CrNi3Sb4 (P2/m) | ML-r²SCAN | ρ 8.17 g/cm3
C12H19I3N2O (P1) | ML-r²SCAN+rVV10 | ρ 2.26 g/cm3
Ca2Si3O8 (P21/c) | ML-r²SCAN | ρ 2.79 g/cm3
CdS3Zn2 (Cc) | ML-r²SCAN+rVV10 | ρ 4.44 g/cm3